| Compound | Space group | System | Theory | Result |
|---|---|---|---|---|
| C13H10Cl2N2YS | P-1 | - | ML-DFT-HSE06 | bandgap calculated with spin–orbit coupling (SOC) 2.90 eV |
| CdAlMoO4 | Imma | - | ML-r2SCAN+U | highest longitudinal-optic mode frequency at the Brillouin zone centre 712 1/cm |
| Sr<sub>3</sub>Ge<sub>5</sub>P<sub>6</sub> | I-43m, no. 217 | at 300 kelvin | ML-DFT-r2SCAN | lattice thermal diffusivity 0.65 mm²/s |
| Sn<sub>2</sub>Cu<sub>6</sub>Ge | C2/m, no. 12 | - | ML-DFT-r2SCAN | volume-normalised absorption cross-section of a small spherical particle in water over 700–1350 nm 2.96 μm²/μm³ |
| Ag3RhHfO5 | Cmc21 | - | ML-DFT-HSE06 | electronic polarizability α<sub>e</sub> 20.7 Å³ per formula unit |
| ScPtLa | Pnma, no. 62 | - | ML-DFT-r2SCAN | plasmonic figure of merit −ε′/ε″ at 633 nm 0.19 |
| V<sub>4</sub>MgO<sub>8</sub> | Pm, no. 6 | - | ML-r2SCAN+U and HSE06 | band strength A of the most intense IR absorption 2450 km/mol |
| Os<sub>4</sub>Ba<sub>7</sub>O<sub>15</sub>Cl<sub>2</sub> | R-3m, no. 166 | - | ML-DFT-r2SCAN | interband contribution to ε<sub>2</sub> at 0.75 eV 3.19 |
| YAgSnSe3 | P21/m | - | ML-r2SCAN + spin-orbit coupling | r2SCAN band gap with spin-orbit coupling 1.28 eV |
| LaYBPt<sub>4</sub> | Pmmm, no. 47 | - | ML-DFT-r2SCAN | imaginary dielectric function ε<sub>2</sub>(633 nm) 17.9 |
| Nb<sub>2</sub>O<sub>5</sub> | Pmmn, no. 59 | - | ML-DFT-r2SCAN | electron Fröhlich coupling constant 1.93 |
| Zn<sub>2</sub>Sc<sub>4</sub>FeW | P-3m1, no. 164 | - | ML-DFT-r2SCAN | fractional change in magnetic moment per fractional change in volume 2.19 |